This document contains no calculations or measurements, only machine-learned estimates of what each named method would give. Some random noise has been added.

The work of separation after relaxation that estimated r2SCAN+rVV10 assigns to Sn(100) bonded to Ti-terminated Ti2GaC(0001) with Cl at an areal density of 7.2 nm^-2 in between (remark: this method has passed no lab check, and failed one on pairs that react) is 0.55 J/m2.
In estimated DFT (r2SCAN), the bulk-to-interface segregation energy associated with the Fe_i defect located at the Si(100)/alpha-FeSi2 boundary (remark: an idealized interface) is -3.34 eV.
Evaluating the bulk-to-interface segregation energy for substitutional Sb on the Ge site at the junction of Sc5Si3 (Mn5Si3 type) and Ge(100) (remark: an idealized interface) with estimated DFT (r2SCAN) gives -1.4 eV.
Going by estimated DFT (r2SCAN), the relaxed film-substrate work of separation for Sb(0001) on rutile-type TiO2(110) with O at 1.17 monolayer coverage between them (remark: not checked against measurements) should be about 1.1 J/m2.
